Surrogate-model predictions for real and hypothetical materials (not simulated directly)

Task: estimate the ML-r2SCAN+rVV10 result for amorphous Sn50In19W17Si14 oxide (remark: a learned potential made the glass).
Answer: formation energy per atom (E_form) -1.99 eV/atom

Task: estimate the ML-r²SCAN result for non-crystalline Co-Si-Li (21 at.% Si and 9 at.% Li, balance Co) (remark: a learned potential made the glass).
Answer: formation energy per atom (E_form) -0.08 eV/atom

Task: estimate the ML-r2SCAN+rVV10 result for C:H glass (5 at.% H, 2.649 g/cm3) (remark: a learned potential made the glass).
Answer: formation energy per atom (E_form) 0.57 eV/atom

Q: What does ML-r2SCAN+rVV10 give for Si-H-Cu-C glass (28 at.% H, 26 at.% Cu and 16 at.% C, balance Si, 2.202 g/cm3) (remark: a learned potential made the glass)?
A: The formation energy per atom (E_form) is 0.13 eV/atom.

Q: What does ML-r2SCAN+rVV10 give for Al₂₀.₃Si₁₈.₆Zr₄.₃O₁₇.₆N₃₉.₂ glass (remark: a learned potential made the glass)?
A: The formation energy per atom (E_form) is -1.81 eV/atom.

Q: What does ML-r2SCAN+rVV10 give for Zn-Se-S glass (40 at.% Se and 16 at.% S, balance Zn) (remark: a learned potential made the glass)?
A: The formation energy per atom (E_form) is -0.69 eV/atom.

Task: estimate the ML-r2SCAN+rVV10 result for amorphous Sb22Si11S67 (remark: a learned potential made the glass).
Answer: formation energy per atom (E_form) -0.31 eV/atom

Task: estimate the ML-r²SCAN result for non-crystalline Cu-Ta-P (22 at.% Ta and 19 at.% P, balance Cu) (remark: a learned potential made the glass).
Answer: formation energy per atom (E_form) -0.12 eV/atom

Task: estimate the ML-r2SCAN+rVV10 result for Te-La-O glass (cation ratio Te:La = 55:45) (remark: a learned potential made the glass).
Answer: formation energy per atom (E_form) -2.26 eV/atom

Task: estimate the ML-r2SCAN+rVV10 result for amorphous W46Ti35Nb19 oxide (remark: a learned potential made the glass).
Answer: formation energy per atom (E_form) -2.64 eV/atom

Q: What does ML-r²SCAN give for non-crystalline Cr-Ta-B (12 at.% Ta and 9 at.% B, balance Cr) (remark: a learned potential made the glass)?
A: The formation energy per atom (E_form) is 0.36 eV/atom.

Task: estimate the ML-r2SCAN+rVV10 result for Ta-Ca-O glass (cation ratio Ta:Ca = 58:42) (remark: a learned potential made the glass).
Answer: formation energy per atom (E_form) -3.20 eV/atom

Q: What does ML-r2SCAN+rVV10 give for Sn-Ge-In-Mg-O glass (cation ratio Sn:Ge:In:Mg = 31:24:23:22) (remark: a learned potential made the glass)?
A: The formation energy per atom (E_form) is -1.97 eV/atom.

Q: What does ML-r2SCAN+rVV10 give for amorphous Al85Mg9B6 oxynitride with 43% N (remark: a learned potential made the glass)?
A: The formation energy per atom (E_form) is -2.30 eV/atom.

Q: What does ML-r2SCAN+rVV10 give for La₁₉Al₁₅.₆Ge₇.₆O₃₉.₃N₁₈.₅ glass (remark: a learned potential made the glass)?
A: The formation energy per atom (E_form) is -2.58 eV/atom.

Q: What does ML-r²SCAN give for amorphous Y49Mo30W13N8 (remark: a learned potential made the glass)?
A: The formation energy per atom (E_form) is 0.09 eV/atom.

Task: estimate the ML-r2SCAN+rVV10 result for Zn-W-O glass (cation ratio Zn:W = 51:49) (remark: a learned potential made the glass).
Answer: formation energy per atom (E_form) -2.04 eV/atom

Q: What does ML-r2SCAN+rVV10 give for amorphous B65N26Si9 at 2.528 g/cm³ (remark: a learned potential made the glass)?
A: The formation energy per atom (E_form) is -0.31 eV/atom.

Task: estimate the ML-r2SCAN+rVV10 result for amorphous Ta39Si26Fe22Nb13 oxide (remark: a learned potential made the glass).
Answer: formation energy per atom (E_form) -2.85 eV/atom

Q: What does ML-r²SCAN give for non-crystalline Ti₄Co (remark: a learned potential made the glass)?
A: The formation energy per atom (E_form) is -0.03 eV/atom.

Q: What does ML-r2SCAN+rVV10 give for Hf-P-Ta-O glass (cation ratio Hf:P:Ta = 53:25:22) (remark: a learned potential made the glass)?
A: The formation energy per atom (E_form) is -3.22 eV/atom.

Task: estimate the ML-r2SCAN+rVV10 result for Bi-Zr-O glass (cation ratio Bi:Zr = 64:36) (remark: a learned potential made the glass).
Answer: formation energy per atom (E_form) -2.24 eV/atom

Task: estimate the ML-r2SCAN+rVV10 result for Se-Ge-Te glass (32 at.% Ge and 18 at.% Te, balance Se) (remark: a learned potential made the glass).
Answer: formation energy per atom (E_form) -0.13 eV/atom

Q: What does ML-r2SCAN+rVV10 give for La-Si-O glass (cation ratio La:Si = 50:50) (remark: a learned potential made the glass)?
A: The formation energy per atom (E_form) is -3.44 eV/atom.

Task: estimate the ML-r²SCAN result for non-crystalline Co-Ta-Ir (14 at.% Ta and 7 at.% Ir, balance Co) (remark: a learned potential made the glass).
Answer: formation energy per atom (E_form) 0.05 eV/atom

Task: estimate the ML-r2SCAN+rVV10 result for Ge-Te-S glass (34 at.% Te and 17 at.% S, balance Ge) (remark: a learned potential made the glass).
Answer: formation energy per atom (E_form) 0.00 eV/atom

Task: estimate the ML-r2SCAN+rVV10 result for Hf-Al-Si-O glass (cation ratio Hf:Al:Si = 53:24:23) (remark: a learned potential made the glass).
Answer: formation energy per atom (E_form) -3.42 eV/atom

Task: estimate the ML-r2SCAN+rVV10 result for amorphous Ga51In28Sn21 oxide (remark: a learned potential made the glass).
Answer: formation energy per atom (E_form) -1.88 eV/atom

Q: What does ML-r²SCAN give for non-crystalline Co₈AlSi (remark: a learned potential made the glass)?
A: The formation energy per atom (E_form) is -0.05 eV/atom.

Task: estimate the ML-r²SCAN result for non-crystalline Co-W-Zr (18 at.% W and 15 at.% Zr, balance Co) (remark: a learned potential made the glass).
Answer: formation energy per atom (E_form) 0.12 eV/atom

Task: estimate the ML-r²SCAN result for amorphous Y82Al4B3Si11 (remark: a learned potential made the glass).
Answer: formation energy per atom (E_form) -0.13 eV/atom

Task: estimate the ML-r2SCAN+rVV10 result for Se-S-As glass (27 at.% S and 15 at.% As, balance Se) (remark: a learned potential made the glass).
Answer: formation energy per atom (E_form) 0.06 eV/atom